Values estimated by a neural network for possibly hypothetical materials (not simulated directly):

Within ML-r2SCAN, BaSr3Ge4C2O16 (P4bm) is found to have an ε∞ of 3.02.
Within ML-r2SCAN, paired Si-on-Ti and Ti-on-Si antisites in titanium silicide Ti5Si4 (P4_12_12) (charge: 0) is found to have a total energy change on exchanging the positions of two nearby atoms of 4.01 eV.
Within ML-r2SCAN, Mg14ZnGa (P2221) is found to have a bare plasma frequency ωpl of 5.40 eV.
Within ML-HSE06, Mn on Y's site in Y2TiO5 (Pnma) (remark: further charges may be stable) is found to have a charge-state transition level (0/1+) referenced to the VBM of 1.21 eV.
Within ML-r2SCAN, gallium arsenide (110) contacted by Nb3Rh is found to have an interface energy per unit area of 0.71 J/m^2.
the interface between chromium(110) and gallium phosphate (01−12) was studied in ML-r²SCAN+rVV10 with HSE06 band edges, where its ΦBn equals 2.49 eV.
orthorhombic Ba2ZnAs2(110) with a monoclinic barium bismuthate (10-1) overlayer was studied in ML-r²SCAN+rVV10 (remark: this method failed a lab check), where its interfacial work of separation equals 1.28 J/m^2.
Within ML-r2SCAN, paired Ba-on-Mg and Mg-on-Ba antisites in barium magnesium molybdenum oxide BaMgMo3O8 (Pbca) (charge: 0) is found to have a total energy change on exchanging the positions of two nearby atoms of 3.65 eV.
Within ML-r²SCAN+rVV10 with HSE06 band edges, the interface between rhodium(001) and lithium fluoride (001) is found to have a ΦBn of 6.41 eV.
Within ML-r²SCAN+rVV10, CsKRbTaPo4 (P-1) is found to have an E_form of -0.76 eV per atom.
Within ML-r²SCAN with HSE06's shift, AlHfOxNy glass (Al:Hf = 94:6, O:N = 83:17) (remark: a learned potential made the glass; this method failed a lab check) is found to have an estimated Tauc gap of 4.97 eV.
Within ML-r²SCAN with hybrid band edges, the a-Sc0.6Lu0.4O1.5–gallium phosphide interface (remark: a learned potential made the glass; this method failed a lab check) is found to have a conduction band offset (insulator relative to the semiconductor) of 1.44 eV.
Sn13Te10S3 (R3) (temperature: 300) was studied in ML-r²SCAN+rVV10, where its average lattice thermal conductivity κL at 300 K without isotope scattering (Boltzmann transport equation, r2SCAN) equals 0.74 W/mK.
N-terminated diamond(111) contacted by LaIr2 was studied in ML-r²SCAN with HSE06 band edges (remark: this method failed a lab check), where its ΦBn equals 1.41 eV.
rhombohedral cadmium chloride (0001) with a face-centered cubic aluminum(100) overlayer was studied in ML-r²SCAN+rVV10 (remark: this method failed a lab check), where its interfacial work of separation equals 0.20 J/m^2.
The point defect Gd_Sn in Cu2CdSnSe2S2 (Fmm2) (in the growth that favours it most) was studied in ML-r²SCAN with HSE06 band edges (remark: further charges may be stable), where its formation energy (EF = Eg/2) equals 1.54 eV.
Within ML-r2SCAN, a CdTeO4(100) slab (P2_1/c) is found to have a γ_surf of 0.89 J/m^2.
Within ML-r²SCAN+rVV10, AgZn2AlS4 (I-42m) is found to have an estimated band gap of 2.43 eV.
Within ML-r2SCAN, NbS on InGaAs2(001) is found to have an interface energy per unit area of 0.28 J/m^2.
Within an ML model of a calculation of effective masses (r²SCAN on HSE06's structure, without spin-orbit coupling), the yttrium indium telluride YInTe3 (Pnma) is found to have a mean hole effective mass mh* of 0.59 m0.
Ga0.56Mg0.24Al0.2O1.38 glass was studied in ML-r²SCAN+rVV10 (remark: a learned potential made the glass), where its material density equals 4.33 g/cm^3.
Within ML-r2SCAN, Ca in the Ru matrix (T = 900 K) is found to have a grain boundary segregation free energy of -1.11 eV.
The (001) surface of Mn6NiPdN2 (P4/mmm) was studied in ML-r²SCAN+rVV10, where its E_vac − EF equals 4.05 eV.
Within ML-r²SCAN with HSE06 band edges, the point defect Ta_Hf in hafnium titanium oxide HfTiO4 (P2/c) (remark: further charges may be stable) is found to have a charge-state transition level (0/1+) referenced to the VBM of 3.87 eV.